Crystal	Functional	Remark	n-type Schottky barrier [eV]
rhodium monotelluride in contact with aluminum nitride (10-10)	ML-r2SCAN with HSE06 band edges	this method failed a lab check	3.13
yttrium dodecaboride in contact with 6H-SiC(0001)	ML-r2SCAN with HSE06 band edges	this method failed a lab check	0.92